Properties predicted by machine learning for known or invented materials (not calculations).

We ran ML-r2SCAN+U shifted to the HSE06 gap on Ti2InCrO6 (P1) and found that its ideal solar cell efficiency for a 0.5 μm thick absorber with direct absorption only is 18.8 %.
We ran ML-r2SCAN+rVV10 shifted to the HSE06 gap on C15H8MoCl2FSe (Pc) and found that its ideal solar cell efficiency for a 0.5 μm thick absorber with direct absorption only is 11.0 %.
When Cs2AgCl3 (C2/c) is calculated with ML-r2SCAN+rVV10 shifted to the HSE06 gap, the ideal solar cell efficiency for a 0.5 μm thick absorber with direct absorption only is 0.0 %.
We ran ML-r2SCAN shifted to the HSE06 gap+SOC on Cd2(SiO3)F2 (Pbcn) and found that its ideal solar cell efficiency for a 0.5 μm thick absorber with direct absorption only is 0.0 %.
When Cu5Se2(SbSe4)2 (P-1) is calculated with ML-r2SCAN shifted to the HSE06 gap, the ideal solar cell efficiency for a 0.5 μm thick absorber with direct absorption only is 23.9 %.
When Ca2Sb3AsSe8 (C2/m) is calculated with ML-r2SCAN+rVV10 shifted to the HSE06 gap, the ideal solar cell efficiency for a 0.5 μm thick absorber with direct absorption only is 17.2 %.
We ran ML-r2SCAN shifted to the HSE06 gap on Zn2AlCr3S8 (P-1) and found that its ideal solar cell efficiency for a 0.5 μm thick absorber with direct absorption only is 7.4 %.
When (NH4)2PtF6 (Fm-3m) is calculated with ML-r2SCAN+rVV10 shifted to the HSE06 gap, the ideal solar cell efficiency for a 0.5 μm thick absorber with direct absorption only is 0.0 %.
We ran ML-r2SCAN+rVV10 shifted to the HSE06 gap on C12H16Br2CuI4O2 (P-1) and found that its ideal solar cell efficiency for a 0.5 μm thick absorber with direct absorption only is 13.3 %.
When C16H22STi (P-1) is calculated with ML-r2SCAN+rVV10 shifted to the HSE06 gap, the ideal solar cell efficiency for a 0.5 μm thick absorber with direct absorption only is 1.9 %.
We ran ML-r2SCAN+rVV10 shifted to the HSE06 gap on Ba3TeO4Br2 (Amm2) and found that its ideal solar cell efficiency for a 0.5 μm thick absorber with direct absorption only is 0.1 %.
We ran ML-r2SCAN shifted to the HSE06 gap on RbNaRe2O8 (C2/m) and found that its ideal solar cell efficiency for a 0.5 μm thick absorber with direct absorption only is 0.0 %.
We ran ML-r2SCAN shifted to the HSE06 gap on LiCd3PAu4O12 (R-3) and found that its ideal solar cell efficiency for a 0.5 μm thick absorber with direct absorption only is 3.7 %.
When FrPb (I41/acd) is calculated with ML-r2SCAN shifted to the HSE06 gap, the ideal solar cell efficiency for a 0.5 μm thick absorber with direct absorption only is 21.7 %.
We ran ML-r2SCAN+rVV10 shifted to the HSE06 gap on C12H16N2O4S (C2) and found that its ideal solar cell efficiency for a 0.5 μm thick absorber with direct absorption only is 0.0 %.
When Ba7Cl2F12 (P-6) is calculated with ML-r2SCAN shifted to the HSE06 gap, the ideal solar cell efficiency for a 0.5 μm thick absorber with direct absorption only is 0.0 %.
When P10H8Cl2HgN2S2 (C2/c) is calculated with ML-r2SCAN+rVV10 shifted to the HSE06 gap, the ideal solar cell efficiency for a 0.5 μm thick absorber with direct absorption only is 1.8 %.
When C24H22N4S6 (P21) is calculated with ML-r2SCAN+rVV10 shifted to the HSE06 gap, the ideal solar cell efficiency for a 0.5 μm thick absorber with direct absorption only is 13.2 %.
When Ac4MnOSe6 (P63mc) is calculated with ML-r2SCAN shifted to the HSE06 gap, the ideal solar cell efficiency for a 0.5 μm thick absorber with direct absorption only is 3.1 %.
When BaMg2Zn3Fe3F21 (R3m) is calculated with ML-r2SCAN+U shifted to the HSE06 gap, the ideal solar cell efficiency for a 0.5 μm thick absorber with direct absorption only is 0.1 %.
We ran ML-r2SCAN shifted to the HSE06 gap on Ra2PdF8 (C2/m) and found that its ideal solar cell efficiency for a 0.5 μm thick absorber with direct absorption only is 0.1 %.
We ran ML-r2SCAN shifted to the HSE06 gap on Ba2GdSbO6 (R-3) and found that its ideal solar cell efficiency for a 0.5 μm thick absorber with direct absorption only is 0.0 %.
When Ba(BF4)F (C2/c) is calculated with ML-r2SCAN shifted to the HSE06 gap, the ideal solar cell efficiency for a 0.5 μm thick absorber with direct absorption only is 0.0 %.
When YVO2(SeO3)2 (Aem2) is calculated with ML-r2SCAN shifted to the HSE06 gap, the ideal solar cell efficiency for a 0.5 μm thick absorber with direct absorption only is 6.9 %.
When cubic zinc hexafluorozirconate is calculated with ML-r2SCAN shifted to the HSE06 gap, the ideal solar cell efficiency for a 0.5 μm thick absorber with direct absorption only is 0.0 %.
We ran ML-r2SCAN+rVV10 shifted to the HSE06 gap on Li3TlGa2O6 (Pmc21) and found that its ideal solar cell efficiency for a 0.5 μm thick absorber with direct absorption only is 2.7 %.
We ran ML-r2SCAN+rVV10 shifted to the HSE06 gap on H17C25BrN4 (Pbcn) and found that its ideal solar cell efficiency for a 0.5 μm thick absorber with direct absorption only is 4.5 %.
When NaMn8Sb5MoO23 (C2) is calculated with ML-r2SCAN+U shifted to the HSE06 gap, the ideal solar cell efficiency for a 0.5 μm thick absorber with direct absorption only is 18.9 %.
When C12H12K2O14Fr2 (P-1) is calculated with ML-r2SCAN+rVV10 shifted to the HSE06 gap, the ideal solar cell efficiency for a 0.5 μm thick absorber with direct absorption only is 0.0 %.
When ordered Ba0.25Ca1.75NaLaF8 (Cm) is calculated with ML-r2SCAN shifted to the HSE06 gap, the ideal solar cell efficiency for a 0.5 μm thick absorber with direct absorption only is 0.0 %.
We ran ML-r2SCAN+rVV10 shifted to the HSE06 gap on Ba3Sc2Bi4 (C2/c) and found that its ideal solar cell efficiency for a 0.5 μm thick absorber with direct absorption only is 27.0 %.
When Ag6Be8O11 (P-1) is calculated with ML-r2SCAN shifted to the HSE06 gap, the ideal solar cell efficiency for a 0.5 μm thick absorber with direct absorption only is 5.1 %.